Estimated by a model fitted to DFT

Q: What does estimated r2SCAN+rVV10 give for Be(0001) on top of Ta2Si(101)?
A: The work of interfacial separation is 3.6 J/m^2.

Q: What does estimated r2SCAN+rVV10 give for Fm-3m Co2MnGe(110) on P42/mnm CrO2(110)?
A: The work of interfacial separation is 2.2 J/m^2.

Q: What does estimated r2SCAN+rVV10 give for Be(0001) on top of Ta5Si3(101)?
A: The work of interfacial separation is 3.4 J/m^2.

Q: What does estimated r2SCAN+rVV10 give for Ir(100) on top of CaF2(111) (remark: this method failed a lab check: work of separation)?
A: The work of interfacial separation is 0.5 J/m^2.

Q: What does estimated r2SCAN+rVV10 give for HoTe(100) on top of NbC(100)?
A: The work of interfacial separation is 1.3 J/m^2.

Q: What does estimated r2SCAN+rVV10 give for cubic La(111) on top of YMg(110)?
A: The work of interfacial separation is 1.7 J/m^2.

Task: estimate the estimated r2SCAN+rVV10 result for cubic HfO2(110) on top of CsS(010).
Answer: work of interfacial separation 0.6 J/m^2

Q: What does estimated r2SCAN+rVV10 give for Sb2S3(100) on top of Cu3VSe4(110)?
A: The work of interfacial separation is 0.5 J/m^2.

Q: What does estimated r2SCAN+rVV10 give for LaOBr(001) on top of CsAu(100)?
A: The work of interfacial separation is 0.4 J/m^2.

Task: estimate the estimated r2SCAN+rVV10 result for Pnma BaSi2O5(100) on C2/c ZrMo2O8(20-1).
Answer: work of interfacial separation 0.3 J/m^2

Task: estimate the estimated r2SCAN+rVV10 result for Os(10-11) on top of Ag(110).
Answer: work of interfacial separation 3.1 J/m^2

Q: What does estimated r2SCAN+rVV10 give for Al(111) on CoSi2(111) (fluorite structure) (remark: this method has passed no lab check, and failed one on pairs that react)?
A: The work of separation (WoS) is 2.3 J/m^2.